crystal  symmetry  method  result
Rb14Na2TiCo4W2O20  P-1  ML-r2SCAN shifted to the HSE06 gap  predicted onset–gap separation (E_onset − E_gap) 0.373 eV
Ni6Sn2Si  P-62m  ML-DFT-r2SCAN  minimum principal-axis bare plasma energy ħω_p,min 3.36 eV
Th2Pd3W  P4mm  ML-DFT-r2SCAN  elastic tensor component C33 204 GPa
Y6NiAs2Te3  C2/m  ML-DFT-r2SCAN  imaginary part of the interband dielectric function at 1.5 eV 6.3
Li3SbSe4  Pmn21  ML-r2SCAN+rVV10  elastic tensor component C66 8.8 GPa
K4Rb4CdHgSb2As2  R-3m  ML-DFT-HSE06  predicted direct band gap with SOC 1.25 eV
Mn4Ni15Ge  P4/mmm  ML-DFT-r2SCAN  electronic DOS g(EF) 0.508 per eV per atom
K2NaSr3S3F3  P4/nmm  ML-DFT-r2SCAN  predicted aV (lowest direct gap) -2.26 eV